Machine-learning estimates for real and hypothetical materials:

* amorphous Sb31Ge11Te58: ML-r2SCAN+rVV10 (remark: a learned potential made the glass) ΔE_f 0.02 eV atom⁻¹
* amorphous Ti-Al-Nb-O (cation ratio Ti:Al:Nb = 49:47:4): ML-r2SCAN+rVV10 (remark: a learned potential made the glass) ΔE_f -3.24 eV atom⁻¹
* amorphous Si65Al21Y14 oxynitride with 30% N: ML-r2SCAN+rVV10 (remark: a learned potential made the glass) ΔE_f -2.52 eV atom⁻¹
* amorphous S-Ta-In-Te (26 at.% Ta, 13 at.% In and 7 at.% Te, balance S): ML-r2SCAN+rVV10 (remark: a learned potential made the glass) ΔE_f -0.81 eV atom⁻¹
* amorphous (Zr0.6Si0.18Ti0.16Ge0.06)O2: ML-r2SCAN+rVV10 (remark: a learned potential made the glass) ΔE_f -3.36 eV atom⁻¹
* Co-Zr glass (8 at.% Zr, balance Co): ML-r2SCAN (remark: a learned potential made the glass) ΔE_f 0.04 eV atom⁻¹
* amorphous Si77Al23 oxide: ML-r2SCAN+rVV10 (remark: a learned potential made the glass) ΔE_f -2.99 eV atom⁻¹
* amorphous Al40.9Mg5.6O26.8N26.8: ML-r2SCAN+rVV10 (remark: a learned potential made the glass) ΔE_f -2.20 eV atom⁻¹
* amorphous Se-Ge-As (38 at.% Ge and 2 at.% As, balance Se): ML-r2SCAN+rVV10 (remark: a learned potential made the glass) ΔE_f -0.17 eV atom⁻¹
* amorphous Hf-Al-Ta-O (cation ratio Hf:Al:Ta = 49:38:13): ML-r2SCAN+rVV10 (remark: a learned potential made the glass) ΔE_f -3.45 eV atom⁻¹
* amorphous Si36.8Al3.6O20.2N39.3: ML-r2SCAN+rVV10 (remark: a learned potential made the glass) ΔE_f -1.64 eV atom⁻¹
* Ag-Ge-As glass (8 at.% Ge and 7 at.% As, balance Ag): ML-r2SCAN+rVV10 (remark: a learned potential made the glass) ΔE_f 0.09 eV atom⁻¹
* amorphous C:H (37 at.% H, density 1.777 g/cm³): ML-r2SCAN+rVV10 (remark: a learned potential made the glass) ΔE_f 0.18 eV atom⁻¹
* amorphous Si82H18 at 2.391 g/cm³: ML-r2SCAN+rVV10 (remark: a learned potential made the glass) ΔE_f 0.27 eV atom⁻¹
* amorphous Se-Sb-Si (34 at.% Sb and 21 at.% Si, balance Se): ML-r2SCAN+rVV10 (remark: a learned potential made the glass) ΔE_f -0.19 eV atom⁻¹
* amorphous Se-Si-Ge (32 at.% Si and 14 at.% Ge, balance Se): ML-r2SCAN+rVV10 (remark: a learned potential made the glass) ΔE_f -0.25 eV atom⁻¹
* amorphous Se-Te-Ge (27 at.% Te and 26 at.% Ge, balance Se): ML-r2SCAN+rVV10 (remark: a learned potential made the glass) ΔE_f -0.10 eV atom⁻¹
* amorphous Fe66Ca17B11Ga6 oxide: ML-r2SCAN+rVV10 (remark: a learned potential made the glass) ΔE_f -2.32 eV atom⁻¹
* amorphous La69B31 oxide: ML-r2SCAN+rVV10 (remark: a learned potential made the glass) ΔE_f -3.47 eV atom⁻¹
* W-Ta-B glass (30 at.% Ta and 26 at.% B, balance W): ML-r2SCAN (remark: a learned potential made the glass) ΔE_f 0.00 eV atom⁻¹
* amorphous Si29.2Ca10.3Zr1.6O33N25.9: ML-r2SCAN+rVV10 (remark: a learned potential made the glass) ΔE_f -2.25 eV atom⁻¹
* amorphous Al-Zn-Zr-Sn-O (cation ratio Al:Zn:Zr:Sn = 50:26:19:5): ML-r2SCAN+rVV10 (remark: a learned potential made the glass) ΔE_f -2.88 eV atom⁻¹
* amorphous Si80Bi20 oxynitride with 27% N: ML-r2SCAN+rVV10 (remark: a learned potential made the glass) ΔE_f -2.17 eV atom⁻¹
* amorphous Te-Ca-Se (41 at.% Ca and 10 at.% Se, balance Te): ML-r2SCAN+rVV10 (remark: a learned potential made the glass) ΔE_f -1.17 eV atom⁻¹
* amorphous Fe73Mo15P4Ta8: ML-r2SCAN (remark: a learned potential made the glass) ΔE_f 0.15 eV atom⁻¹
* amorphous Sb23Pb14Te58Se5: ML-r2SCAN+rVV10 (remark: a learned potential made the glass) ΔE_f -0.07 eV atom⁻¹
* amorphous Hf-Al-Zr-O (cation ratio Hf:Al:Zr = 54:33:13): ML-r2SCAN+rVV10 (remark: a learned potential made the glass) ΔE_f -3.58 eV atom⁻¹
* amorphous N-Ta-H-B (28 at.% Ta, 26 at.% H and 14 at.% B, balance N, density 2.545 g/cm³): ML-r2SCAN+rVV10 (remark: a learned potential made the glass) ΔE_f -0.66 eV atom⁻¹
* amorphous O-B (7 at.% B, balance O, density 1.516 g/cm³): ML-r2SCAN+rVV10 (remark: a learned potential made the glass) ΔE_f -0.85 eV atom⁻¹
* Zr-W-Al glass (35 at.% W and 10 at.% Al, balance Zr): ML-r2SCAN (remark: a learned potential made the glass) ΔE_f 0.14 eV atom⁻¹
* amorphous Ge54Ti29Si17 oxide: ML-r2SCAN+rVV10 (remark: a learned potential made the glass) ΔE_f -2.36 eV atom⁻¹
* amorphous (Bi0.66Y0.34)2O3: ML-r2SCAN+rVV10 (remark: a learned potential made the glass) ΔE_f -2.15 eV atom⁻¹